Machine-learning estimates for known or invented materials (not first-principles results):

* NaCuPO4 (P21/c, monoclinic), (010) face: an ML model of the study of adsorption in HSE06+D4 (starting from r2SCAN's structures) adsorption energy of H by HSE06+D4 -0.56 eV